Q: What does ML-r²SCAN give for LiFeSe4 in P21/c?
A: The plasma frequency is 1.34 eV.

Task: estimate the ML-r²SCAN result for HfPdZnIn in F-43m.
Answer: plasma frequency 5.38 eV

Q: What does ML-r²SCAN give for BaSr7TiIr7O24 in Cm?
A: The plasma frequency is 1.42 eV.

Task: estimate the ML-r²SCAN result for Hf3Ni20B6 in Fm-3m.
Answer: plasma frequency 2.54 eV

Task: estimate the ML-r²SCAN result for Ti2Zn3Rh4C2N in R3.
Answer: plasma frequency 2.97 eV

Q: What does ML-r²SCAN give for Ho3CuTeAs7Ir12 in R3m?
A: The plasma frequency is 2.49 eV.

Q: What does ML-r²SCAN give for SrCa2ZrRhAu3 in Cm?
A: The plasma frequency is 2.93 eV.

Q: What does ML-r²SCAN give for La2RhPt3Ge4 in P-4m2?
A: The plasma frequency is 4.02 eV.

Q: What does ML-r²SCAN give for Ru2Ir3 in C2/c?
A: The plasma frequency is 7.79 eV.

Q: What does ML-r2SCAN+rVV10 give for Pu5S6 in C2/m?
A: The plasma frequency is 0.90 eV.

Q: What does ML-r²SCAN give for SrLaZn7Cu in Fmmm?
A: The plasma frequency is 4.12 eV.

Task: estimate the ML-r²SCAN result for LaY2RhAl3Si2 in Amm2.
Answer: plasma frequency 2.61 eV

Q: What does ML-r²SCAN give for RuFeSb in R3?
A: The plasma frequency is 1.77 eV.

Task: estimate the ML-r2SCAN, from the Fermi surface result for GaFeW10 in P-1.
Answer: average plasma frequency ωp 3.34 eV

Task: estimate the ML-r²SCAN result for Y3Nb12V8Ru in I41/amd.
Answer: plasma frequency 2.41 eV

Q: What does ML-r²SCAN give for dichromium triselenide (Cr2Se3) in P-31c?
A: The plasma frequency is 0.57 eV.